Estimates for ideal, clean interfaces

Within ML-estimated r2SCAN+rVV10, hexagonal WC(11$\bar{2}$0)/cubic Mo$_{3}$Si(100) is found to have an interface separation energy of 5.67 J/m². Within ML-estimated r2SCAN+rVV10, tetragonal Sr$_{2}$Nb$_{5}$O$_{9}$(001)/cubic LuMg(100) is found to have an interface separation energy of 2.42 J/m².